Machine-learning estimates, not calculations

compound	method	remark	W_sep [J/m^2]
Pm-3m ErMg(100) on P4/nmm WO3(001)	surrogate r²SCAN+rVV10	this method failed a lab check: work of separation	4.5
TiSi2 (021) [Cmcm] on a RaF2 (111) substrate	surrogate r²SCAN+rVV10	this method failed a lab check: work of separation	1
Gd3BiO3 (100) on a BeTe (110) substrate	surrogate r²SCAN+rVV10	-	1.1
Nb3Ge (100) on an Ag2BaSnSe4 (001) substrate	surrogate r²SCAN+rVV10	this method failed a lab check: work of separation	2.4
V3B4 (001) on a ZnTe (110) substrate	surrogate r²SCAN+rVV10	this method failed a lab check: work of separation	2.1
P63/mcm Zr5Si3(0001) on P63/mmc Ta4AlC3(0001)	surrogate r²SCAN+rVV10	-	4.3
P-1 HfZrO4(101) [baddeleyite (-101)] on R-3m MgCN2(01-12)	surrogate r²SCAN+rVV10	-	1.6
TaAs (101) on a BAs (111)A substrate	surrogate r²SCAN+rVV10	this method failed a lab check: work of separation	2.4
V8N (100) on a HoAs (100) substrate	surrogate r²SCAN+rVV10	-	2.9
FeNi3 (110) on a hexagonal CdS (11-20) substrate	surrogate r²SCAN+rVV10	this method failed a lab check: work of separation	1.8
R-3m Ti5Al2C3(0001) on Im-3m Mo(110)	surrogate r²SCAN+rVV10	-	4.7
ThN (100) on a TaON (100) substrate	surrogate r²SCAN+rVV10	this method failed a lab check: work of separation	3